Machine-learning estimates, not calculations

Task: estimate the estimated r2SCAN+rVV10 result for P6/mmm BaAg5(11-21) on Im-3m Li(100).
Answer: separation work 1.3 J/m2

Q: What does estimated r2SCAN+rVV10 give for BiOF(001) with a CoCr₂O₄(100) overlayer?
A: The separation work is 1.04 J/m2.

Q: What does estimated r2SCAN+rVV10 give for I4/mmm In(110) on P-4m2 Si3Ge(110) [diamond structure (100)] (remark: this method failed a lab check: work of separation)?
A: The separation work is 1.84 J/m2.

Q: What does estimated r2SCAN+rVV10 give for TiS₃(001) with a TiRe(110) overlayer (remark: this method failed a lab check: work of separation)?
A: The separation work is 3.72 J/m2.

Task: estimate the estimated r2SCAN+rVV10 result for Zr₅Te₄(110) with a Ni₃C(112̄3) overlayer.
Answer: separation work 2.22 J/m2

Q: What does estimated r2SCAN+rVV10 give for TlCl(100) with a Ca₃Ti₂O₇(100) overlayer?
A: The separation work is 0.41 J/m2.

Q: What does estimated r2SCAN+rVV10 give for NaI(100) with a K₂PdCl₄(001) overlayer?
A: The separation work is 0.18 J/m2.

Q: What does estimated r2SCAN+rVV10 give for Ba₂ZnAs₂(010) with an Ag₂GeS₃(110) overlayer?
A: The separation work is 1.19 J/m2.

Q: What does estimated r2SCAN+rVV10 give for P63/mmc Ti(10-11) on C2/c Pd5B2(100)?
A: The separation work is 4.42 J/m2.

Task: estimate the estimated r2SCAN+rVV10 result for Fd-3m LaPt2(100) on P63/mcm Zr5Ge3(10-10).
Answer: separation work 3.17 J/m2

Task: estimate the estimated r2SCAN+rVV10 result for Im-3m K(110) on Cmcm ScGe2(001).
Answer: separation work 0.87 J/m2

Task: estimate the estimated r2SCAN+rVV10 result for Li(110) deposited on Ti-ended Ti₅Si₃(101̄1) (Mn5Si3 type) (remark: this method has passed no lab check, and failed one on pairs that react).
Answer: ideal work of separation (W_sep) 1.88 J/m2

Task: estimate the estimated r2SCAN+rVV10 result for Th₂N₂Te(101) with a ScTe(101̄0) overlayer (remark: this method failed a lab check: work of separation).
Answer: separation work 0.7 J/m2

Task: estimate the estimated r2SCAN+rVV10 result for P-6m2 LiPd(10-10) on Pm-3m YPt3(110).
Answer: separation work 3.69 J/m2

Q: What does estimated r2SCAN+rVV10 give for LiCoO₂(0001) with a Ca₂SiO₄(010) overlayer?
A: The separation work is 1.63 J/m2.

Task: estimate the estimated r2SCAN+rVV10 result for Fm-3m PtSn2(111) on P4/mmm FePt(101).
Answer: separation work 2.2 J/m2